Machine-learning estimates, not calculations

| Compound | Method | Remark | Interfacial work of separation [J/m²] |
|---|---|---|---|
| I4/mcm Ta2B(101) on Fm-3m VN(100) | estimated r2SCAN+rVV10 | - | 3.99 |
| PdCoO2 (0001) (R-3m) on a NdTe (100) (Fm-3m) substrate | estimated r2SCAN+rVV10 | - | 3.66 |
| BaPdS2 (110) (Cmcm) on a SrUO4 (01-12) (R-3m) substrate | estimated r2SCAN+rVV10 | - | 0.71 |
| KPrO2 (0001) (R-3m) on a Ba2PdF6 (100) (Cmce) substrate | estimated r2SCAN+rVV10 | - | 0.77 |
| Ti3InN (110) (Pm-3m) on a Ba2PdF6 (100) (Cmce) substrate | estimated r2SCAN+rVV10 | this method failed a lab check: work of separation | 2.15 |
| MoSi2 (001) (I4/mmm) on a KPrO2 (0001) (R-3m) substrate | estimated r2SCAN+rVV10 | this method failed a lab check: work of separation | 0.39 |
| MoO2 (100) (P2_1/c) on a PrPt2 (111) (Fd-3m) substrate | estimated r2SCAN+rVV10 | - | 2.67 |
| Pd (001)/C54-structured TiSi2 (001) stack | estimated r2SCAN+rVV10 | this method has passed no lab check, and failed one on pairs that react | 4.47 |